Surrogate-model predictions

ML-r2SCAN+rVV10 gives I4/mcm TiSb2(110) on P213 RhSi(100) a work of separation of 1.96 J/m2. ML-r2SCAN+rVV10 gives P42/mnm RuO2(100) on F-43m ScPtSb(110) (remark: this method failed a lab check: work of separation) a work of separation of 2.59 J/m2.